Surrogate-model predictions

1. cubic Pd3Sn(111) on top of hexagonal MoC(10-10): ML-estimated r2SCAN+rVV10 work of separation 3.23 J/m²